Machine-learning estimates, not calculations

ML-estimated r2SCAN+rVV10 gives a hexagonal MoN (11-20)/PbFCl-type LaSF (001) stack (remark: this method failed a lab check: work of separation) a work of interfacial separation of 1.3 J m-2.
ML-estimated r2SCAN+rVV10 gives Pm-3m K3OI(110) on Fm-3m K2O(110) a work of interfacial separation of 0.4 J m-2.
ML-estimated r2SCAN+rVV10 predicts that a MgCu2-type NdPt<sub>2</sub> (110)/β-Li<sub>3</sub>Sb (110) stack (remark: this method failed a lab check: work of separation) has a work of interfacial separation of 1.9 J m-2.
ML-estimated r2SCAN+rVV10 predicts that a tetragonal LaOF (101)/orthorhombic Cs<sub>2</sub>Se<sub>3</sub> (110) stack has a work of interfacial separation of 0.4 J m-2.
ML-estimated r2SCAN+rVV10 gives I4/mmm Pt2Si(101) on P63/mmc Ru(0001) a work of interfacial separation of 3.5 J m-2.
ML-estimated r2SCAN+rVV10 predicts that a tetragonal VNi<sub>3</sub> (112)/CsCl-type VTc (110) stack has a work of interfacial separation of 5.4 J m-2.
ML-estimated r2SCAN+rVV10 gives a hexagonal TaB<sub>2</sub> (10-12)/cubic RuTe<sub>2</sub> (110) stack (remark: this method failed a lab check: work of separation) a work of interfacial separation of 2.7 J m-2.
ML-estimated r2SCAN+rVV10 predicts that Ru (0001) in contact with PtSi (111) (remark: this method has passed no lab check, and failed one on pairs that react) has a work of separation (WoS) of 3.8 J m-2.
ML-estimated r2SCAN+rVV10 gives a cubic Co<sub>2</sub>MnSi (111)/orthorhombic Ru<sub>2</sub>Si (001) stack a work of interfacial separation of 4.4 J m-2.
ML-estimated r2SCAN+rVV10 gives P42/mnm NiF2(100) on P-4m2 InGaSb2(112) [zincblende (110)] a work of interfacial separation of 0.5 J m-2.
ML-estimated r2SCAN+rVV10 predicts that a cubic Laves phase MgCu<sub>2</sub> (111)/cubic PbS (111) stack (remark: this method failed a lab check: work of separation) has a work of interfacial separation of 1.6 J m-2.
ML-estimated r2SCAN+rVV10 gives CoAl (110) in contact with N-terminated ε-TaN-type TaN (11−21) (remark: this method has passed no lab check, and failed one on pairs that react) a work of separation (WoS) of 3 J m-2.
ML-estimated r2SCAN+rVV10 gives a tetragonal Cr<sub>5</sub>B<sub>3</sub> (001)/cubic Cu<sub>3</sub>Au (100) stack a work of interfacial separation of 4.6 J m-2.
ML-estimated r2SCAN+rVV10 gives an orthorhombic perovskite BaTiO<sub>3</sub> (100)/cubic PtP<sub>2</sub> (100) stack a work of interfacial separation of 1.4 J m-2.
ML-estimated r2SCAN+rVV10 predicts that a fcc Cu (100)/cubic Ca<sub>3</sub>SnO (100) stack (remark: this method failed a lab check: work of separation) has a work of interfacial separation of 1.2 J m-2.
ML-estimated r2SCAN+rVV10 gives a tetragonal NbP (001)/orthorhombic Bi<sub>2</sub>GeO<sub>5</sub> (100) stack (remark: this method failed a lab check: work of separation) a work of interfacial separation of 3.2 J m-2.
ML-estimated r2SCAN+rVV10 gives a rhombohedral PdCoO<sub>2</sub> (01-12)/hexagonal Ru (10-11) stack a work of interfacial separation of 3.3 J m-2.
ML-estimated r2SCAN+rVV10 predicts that a body-centered cubic Ta (100)/NaCl-type NaI (110) stack (remark: this method failed a lab check: work of separation) has a work of interfacial separation of 0.7 J m-2.
ML-estimated r2SCAN+rVV10 predicts that an orthorhombic Mo<sub>2</sub>C (010)/orthorhombic BaI<sub>2</sub> (001) stack (remark: this method failed a lab check: work of separation) has a work of interfacial separation of 1.2 J m-2.
ML-estimated r2SCAN+rVV10 predicts that a hexagonal MoN (11-20)/rhombohedral SnSb<sub>2</sub>Te<sub>4</sub> (0001) stack (remark: this method failed a lab check: work of separation) has a work of interfacial separation of 1.4 J m-2.
ML-estimated r2SCAN+rVV10 gives a cubic TaC (100)/β-BeO<sub>2</sub>H<sub>2</sub> (001) stack (remark: this method failed a lab check: work of separation) a work of interfacial separation of 0.9 J m-2.
ML-estimated r2SCAN+rVV10 predicts that a ζ-Fe2N-type V<sub>2</sub>C (010)/delafossite PtCoO<sub>2</sub> (01-12) stack has a work of interfacial separation of 3.7 J m-2.
ML-estimated r2SCAN+rVV10 predicts that a CuAu-I-type MnPt (001)/cubic Ir<sub>3</sub>Ge<sub>7</sub> (100) stack has a work of interfacial separation of 3 J m-2.
ML-estimated r2SCAN+rVV10 gives a cubic LaTe (100)/orthorhombic MoP<sub>2</sub> (010) stack a work of interfacial separation of 1.8 J m-2.
ML-estimated r2SCAN+rVV10 predicts that a cubic Cu<sub>3</sub>Au (100)/orthorhombic PbCl<sub>2</sub> (001) stack (remark: this method failed a lab check: work of separation) has a work of interfacial separation of 0.8 J m-2.
ML-estimated r2SCAN+rVV10 predicts that Al (111) in contact with Mo-terminated MoB<sub>2</sub> (0001) (remark: this method has passed no lab check, and failed one on pairs that react) has a work of separation (WoS) of 4.1 J m-2.
ML-estimated r2SCAN+rVV10 gives P4/mmm TaRu(101) on P63/mcm Ti5Si3(0001) a work of interfacial separation of 4.1 J m-2.
ML-estimated r2SCAN+rVV10 gives P-3m1 CaI2(0001) on C2/m Zn2V2O7(110) a work of interfacial separation of 0.2 J m-2.
ML-estimated r2SCAN+rVV10 predicts that a tetragonal Mo<sub>2</sub>N (001)/tetragonal TiAl<sub>3</sub> (001) stack has a work of interfacial separation of 3.7 J m-2.
ML-estimated r2SCAN+rVV10 gives a C49 ZrSi<sub>2</sub> (001)/body-centered cubic Ta (100) stack a work of interfacial separation of 4 J m-2.
ML-estimated r2SCAN+rVV10 gives an orthorhombic GeSe (100)/chalcopyrite AgGaTe<sub>2</sub> (110) stack a work of interfacial separation of 0.3 J m-2.
ML-estimated r2SCAN+rVV10 gives a hexagonal MoN (10-10)/cubic C (100) stack (remark: this method failed a lab check: work of separation) a work of interfacial separation of 5.8 J m-2.